Estimated by a model fitted to DFT

hexagonal gallium nitride, (Cd_Ga–Cl_N) defect complex by estimated HSE06 → binding energy (positive if they attract) (Cd_Ga(-1) + Cl_N(+2) → Cd_Ga–Cl_N(+1)) 1.36 eV